Machine-learning estimates for real and hypothetical materials:

Task: estimate the ML-r²SCAN result for Ba2Ga12GeIr8Os2 (F222).
Answer: E_form -0.48 eV/atom

Task: estimate the ML-r²SCAN result for CdAgGeAsO6 (R-3).
Answer: E_form -1.31 eV/atom